Values estimated by a neural network for materials that may not exist (not calculations)

We ran ML-r2SCAN+rVV10 on Sb2Te(0001) (P-3m1) deposited on BiF3(100) (Pnma) (remark: this method failed a lab check) and found that its interfacial work of separation is 0.26 J/m2. We ran ML-r2SCAN+rVV10 on ZrO2(100) (P42/nmc) deposited on ScS(100) (Fm-3m) (remark: this method failed a lab check) and found that its interfacial work of separation is 1.48 J/m2. We ran ML-r2SCAN+rVV10 on Mg2Sn(110) (Fm-3m) deposited on GaN(111)A (F-43m) (remark: this method failed a lab check) and found that its interfacial work of separation is 2.30 J/m2. When R-3m Ba3V2O8(0001) on I4/mcm V5Ge3(101) is calculated with ML-r2SCAN+rVV10 (remark: this method failed a lab check), the interfacial work of separation is 1.19 J/m2. When P-3m1 Nd2O2S(0001) on R-3m RbLuS2(0001) is calculated with ML-r2SCAN+rVV10 (remark: this method failed a lab check), the interfacial work of separation is 0.18 J/m2. When F-43m GaP(100) on R-3m B6P(0001) is calculated with ML-r2SCAN+rVV10 (remark: this method failed a lab check), the interfacial work of separation is 3.27 J/m2. We ran ML-r2SCAN+rVV10 on CoAsS(120) (Pca21) deposited on CaCO3(10-11) (R-3c) (remark: this method failed a lab check) and found that its interfacial work of separation is 0.52 J/m2. When TiSi2(010) (Cmcm) deposited on Na2Se(111) (Fm-3m) is calculated with ML-r2SCAN+rVV10 (remark: this method failed a lab check), the interfacial work of separation is 0.56 J/m2. We ran ML-r2SCAN+rVV10 on I4/mmm Pt2Si(101) on Fm-3m CrN(100) (remark: this method failed a lab check) and found that its interfacial work of separation is 1.75 J/m2. When ZrS3(001) (P21/m) deposited on PbTe(110) (Fm-3m), lattice match 2 is calculated with ML-r2SCAN+rVV10 (remark: this method failed a lab check), the interfacial work of separation is 0.26 J/m2. When P42/mnm MnF2(100) on C2/m NbSb2(10-1) is calculated with ML-r2SCAN+rVV10 (remark: this method failed a lab check), the interfacial work of separation is 0.49 J/m2. When Fm-3m NaCl(100) on F-43m AlP(110) is calculated with ML-r2SCAN+rVV10 (remark: this method failed a lab check), the interfacial work of separation is 0.31 J/m2. When YSi2(11-20) (P6/mmm) deposited on Cu3NbS4(100) (P-43m) is calculated with ML-r2SCAN+rVV10 (remark: this method failed a lab check), the interfacial work of separation is 0.97 J/m2. We ran ML-r2SCAN+rVV10 on Fm-3m Al(110) on Pnma GeS(100) (remark: this method failed a lab check) and found that its interfacial work of separation is 0.68 J/m2. We ran ML-r2SCAN+rVV10 on Ge(100) (Fd-3m) deposited on LaRh(010) (Cmcm) (remark: this method failed a lab check) and found that its interfacial work of separation is 2.13 J/m2. We ran ML-r2SCAN+rVV10 on Fm-3m Au(110) on P4mm BaTiO3(100) (remark: this method failed a lab check) and found that its interfacial work of separation is 1.03 J/m2. When Mo2N(001) (I41/amd) deposited on Ga(100) (Im-3m) is calculated with ML-r2SCAN+rVV10 (remark: this method failed a lab check), the interfacial work of separation is 2.42 J/m2. When BaO(100) (Fm-3m) deposited on YTaO4(010) (P2/c) is calculated with ML-r2SCAN+rVV10 (remark: this method failed a lab check), the interfacial work of separation is 0.79 J/m2. We ran ML-r2SCAN+rVV10 on TiH2(112) (I4/mmm) deposited on ZnSe(111)A (F-43m) (remark: this method failed a lab check) and found that its interfacial work of separation is 1.22 J/m2. When P63/mmc K3As(10-10) on P-1 Te3SeO8(001) is calculated with ML-r2SCAN+rVV10 (remark: this method failed a lab check), the interfacial work of separation is 0.55 J/m2. We ran ML-r2SCAN+rVV10 on InGaO3(0001) (P63/mmc) deposited on BaMg2Bi2(0001) (P-3m1) (remark: this method failed a lab check) and found that its interfacial work of separation is 1.32 J/m2. We ran ML-r2SCAN+rVV10 on Ibam Na3AgO2(001) on Pnma LaGaO3(100) (remark: this method failed a lab check) and found that its interfacial work of separation is 1.11 J/m2. When V2AlC(0001) (P63/mmc) deposited on CaAgAs(0001) (P-62m) is calculated with ML-r2SCAN+rVV10 (remark: this method failed a lab check), the interfacial work of separation is 2.48 J/m2. We ran ML-r2SCAN+rVV10 on La2Si2O7(011) (P21/c) deposited on Ag2O(110) (Pn-3m), lattice match 2 (remark: this method failed a lab check) and found that its interfacial work of separation is 1.31 J/m2.